Estimates, from a fitted model

# ML-estimated thermal conductivity [W/(m K)]; ML-estimated heat of formation [eV/at.]; ML-estimated volume per atom [Å³/atom]; ML-estimated Debye temperature [K]
LiTb0.31Er0.69F4 is 3.5 -4.0 11.95 372
CaGa3B2 is 25 -0.31 15.32 431
CsAuCl4 (caesium tetrachloroaurate) (P2_1/c) is 0.68 -1.1 31.0 112
Al0.86B0.14N is 10 -1.5 10.05 934
Se0.95Te0.05 (P3_121) is 1.1 0.01 27.3 155
Zn0.93Be0.07Se is 6.4 -0.9 22.2 281
RbFe1.95Cr0.05As2 is 2.7 -0.36 21.7 238
Sr2Ru0.96Ni0.04S4 is 1.3 -1.5 22.9 267
CsLa2Tl3S5 is 0.67 -1.5 30.4 166
Yb3B5O12 is 7.6 -3.2 9.85 598
Eu0.9Sm0.1Ho2O4 is 2.4 -3.8 14.92 367
LiVP2S6 is 2.2 -0.75 20.5 243
LiSc0.97Er0.03F4 is 4.8 -3.9 11.31 479
Ca2HfTeO6 is 1.6 -2.9 13.97 395
RbMn2Se2 is 1.7 -1.0 26.2 186
TbGaSe3 is 1.0 -1.4 25.1 226
YPtAs is 9 -1.3 19.89 264
Ni3Na2P3HO12 is 3.2 -2.1 10.66 557
Sr2HoTaO6 is 2.6 -3.5 14.06 428
SrH4SO6 is 1.0 -1.7 10.72 344
Ca0.73Sr0.27Cl2 is 1.5 -2.8 27.3 250
RbBaF3 is 1.9 -3.6 22.0 245
Nb2PdSe6 is 5.5 -0.75 21.4 204
Tm3Al5O12 (thulium aluminium garnet) is 9 -3.7 10.60 636